# Predictions of a model fitted to DFT (not first-principles results)

According to ML-r2SCAN+rVV10, Rb3PdS4·H2O (P21/c, #14) has an electron effective mass m* of 3 m_0. At the ML-r2SCAN+U level, SrCrAs2O8 (C2/m, #12) shows an electron effective mass m* of 5 m_0. At the ML-r²SCAN level, GaNaFr2F6 (P-3m1, #164) shows an electron effective mass m* of 0.4 m_0. At the ML-r2SCAN+rVV10 level, Ga7H6Se5 (P-1, #2) shows an electron effective mass m* of 0.7 m_0. According to ML-r2SCAN+rVV10, NpTl2I6 (P3m1, #156) has an electron effective mass m* of 11 m_0. According to ML-r²SCAN, NbSrGeO5 (Imma, #74) has an electron effective mass m* of 1.9 m_0. At the ML-r²SCAN level, Mg6As10Pb9O30 (P4, #75) shows an electron effective mass m* of 1.0 m_0. According to ML-r2SCAN+U+rVV10, CoCsKBr4 (P21/m, #11) has an electron effective mass m* of 30 m_0. At the ML-HSE06 with spin–orbit coupling level, Mn3AsO4 (P-43m, #215) shows an electron effective mass m* of 0.6 m_0. At the ML-r2SCAN+rVV10 level, PdK5O2Br (P4/mmm, #123) shows an electron effective mass m* of 1.3 m_0. According to ML-r2SCAN+rVV10, GaZn2Al2Li5S9 (I-4m2, #119) has an electron effective mass m* of 0.4 m_0. At the ML-r2SCAN+rVV10 level, GaCa3Ge2S8 (R3, #146) shows an electron effective mass m* of 1.8 m_0. At the ML-r²SCAN level, Ga9Tl3O2S13 (P-6, #174) shows an electron effective mass m* of 0.9 m_0. At the ML-r²SCAN level, CoVY4Cs3Se7 (P-3, #147) shows an electron effective mass m* of 2.4 m_0. At the ML-r2SCAN+rVV10 level, Na2CsP (Pmmn, #59) shows an electron effective mass m* of 0.19 m_0. At the ML-r2SCAN+U+rVV10 level, HfMnCl6 (P-31c, #163) shows an electron effective mass m* of 7 m_0. According to ML-r2SCAN+rVV10, C11H11ITa2O2 (F-43m) has an electron effective mass m* of 7 m_0. At the ML-r2SCAN+rVV10 level, Y5AgSe8 (F-43m) shows an electron effective mass m* of 0.6 m_0. At the ML-r2SCAN+rVV10 level, Cs2Se4S (P-1, #2) shows an electron effective mass m* of 0.7 m_0. At the ML-r2SCAN+rVV10 level, NpCaTl2S4 (P2/m, #10) shows an electron effective mass m* of 5 m_0. At the ML-r²SCAN level, Sr2Sb2O2Te3 (C2/m, #12) shows an electron effective mass m* of 0.27 m_0. At the ML-r²SCAN level, BaGe2O5 (P21/c, #14) shows an electron effective mass m* of 0.4 m_0. At the ML-r2SCAN+rVV10 level, C15H17BrO (P21) shows an electron effective mass m* of 6 m_0. At the ML-r2SCAN+rVV10, without spin-orbit coupling, over all directions level, ZnSeO4 (Pmn21) shows an electron effective mass m* of 0.4 m_0. At the ML-r2SCAN+rVV10 level, Cs2GeCeSe4 (P2/m, #10) shows an electron effective mass m* of 25 m_0. At the ML-r²SCAN level, NbIrLi2O4 (P-1, #2) shows an electron effective mass m* of 1.1 m_0. According to ML-r2SCAN+U, Mg2NbO3(PO4) (Cm) has an electron effective mass m* of 4 m_0. At the ML-r2SCAN+U level, C4H6N2O3 (I4/m, #87) shows an electron effective mass m* of 5 m_0. According to ML-r2SCAN+rVV10, ZnRb4Te2Se3 (Cmc21, #36) has an electron effective mass m* of 0.4 m_0. According to ML-r2SCAN+rVV10, Si6H12K6O10Zn (P-1, #2) has an electron effective mass m* of 0.8 m_0. According to ML-r²SCAN, Rb3ScO3 (P21/c) has an electron effective mass m* of 0.5 m_0. According to ML-r²SCAN, AgSnF5 (C2/c) has an electron effective mass m* of 0.5 m_0.